Machine-learning estimates, not calculations

surrogate r2SCAN+rVV10 predicts that the Li (110)/NdCd (110) interface has an ideal work of separation of 1.38 J/m2.